Estimates, from a fitted model

# ML-estimated specific electrical resistance [μΩ·cm]; ML-estimated incompressibility [GPa]; ML-estimated Debye temperature [K]; ML-estimated heat conductivity [W/(m K)]; ML-estimated elastic modulus E [GPa]
Ta3Mn2As2Si2P2 is 147 171 409 5.4 260
Ho2NiAs2 is 103 96 302 3.69 137
YNi2B2N is 41.1 197 508 24.4 236
NaNdAl4Si2 is 74 65 377 12.3 85
Cr5SiB2 is 78 220 697 18.4 379
EuAlS is 160 53 290 3.83 88
LaB2 is 45.3 127 533 30.1 237
B18Zr15C is 31.1 194 677 39.2 371